# ML estimates for possibly hypothetical materials (not calculations)

## Zr7C6 (No. 148)
ML-PBEsol results
modulus of rigidity (G): 152 GPa